Estimates for ideal, clean interfaces

According to surrogate r²SCAN+rVV10, V₂AlC(0001) on AgScSe₂(10-10) (remark: this method failed a lab check: work of separation) has a work of separation of 2.79 J/m².
At the surrogate r²SCAN+rVV10 level, InBi(001) on GaAsO₄(01-12) (remark: this method failed a lab check: work of separation) shows a work of separation of 0.47 J/m².
According to surrogate r²SCAN+rVV10, I4/mmm Ba2ZrS4(001) on Fm-3m Rb2TeCl6(100) has a work of separation of 0.26 J/m².
At the surrogate r²SCAN+rVV10 level, P-3m1 CaMg2Sb2(0001) on R-3m RbTbS2(10-11) shows a work of separation of 0.51 J/m².
At the surrogate r²SCAN+rVV10 level, CoSn(0001) on AuZn(100) shows a work of separation of 3.02 J/m².
At the surrogate r²SCAN+rVV10 level, Pt₂Si₃(0001) on Zr₅Al₃C(10-11) shows a work of separation of 3.46 J/m².
At the surrogate r²SCAN+rVV10 level, Co₂MnGa(110) on Cs₂PtCl₆(110) (remark: this method failed a lab check: work of separation) shows a work of separation of 0.84 J/m².
At the surrogate r²SCAN+rVV10 level, V₃B₂(201) on HgF₂(100) (remark: this method failed a lab check: work of separation) shows a work of separation of 4.1 J/m².